crystal  theory  remark  work of separation [J/m²]
Fe(110)/Sr-terminated SrSnO3(010)  ML-r²SCAN+rVV10  this method failed a lab check  1.18
Al3Sc(111) on KBr(110) (rock salt structure)  ML-r²SCAN+rVV10  this method failed a lab check  0.38
Ru(0001)/Sn-terminated SrSnO3(010)  ML-r²SCAN+rVV10  this method failed a lab check  2.32
Rh(111)/Ti-terminated Ti2SnC(0001)  ML-r²SCAN+rVV10  this method failed a lab check  6.11
Pt(001)/B-terminated Ta2B(001)  ML-r²SCAN+rVV10  this method failed a lab check  5.37
Fe(110) on WSi2(001) (molybdenum disilicide structure)  ML-r²SCAN+rVV10  this method failed a lab check  4.29
Al(111) on Ti2N(110) (anti-rutile structure)  ML-r²SCAN+rVV10  this method failed a lab check  2.97
Mo(110)/CoSi2(111)  ML-r²SCAN+rVV10  this method failed a lab check  4.46
Pt3Sn(111)/C-terminated WC(0001)  ML-r²SCAN+rVV10  this method failed a lab check  3.85
Ag(111)/RhSi(110)  ML-r²SCAN+rVV10  this method failed a lab check  2.16
In(101)/Ta-terminated Ta2B(001)  ML-r²SCAN+rVV10  this method failed a lab check  2.97
Ca(111) on SiO2(101) (α-cristobalite structure)  ML-r²SCAN+rVV10  this method failed a lab check  0.45
Ir(001)/Al-terminated Ti2AlN(0001)  ML-r²SCAN+rVV10  this method failed a lab check  5.62
Ga(010)/α-silicon nitride-type Si3N4(0001)  ML-r²SCAN+rVV10  this method failed a lab check  1.54
Re(0001) on ThO2(110) (fluorite structure)  ML-r²SCAN+rVV10  this method failed a lab check  1.23
Cu(001)/Sc2O3(110)  ML-r²SCAN+rVV10  this method failed a lab check  1.14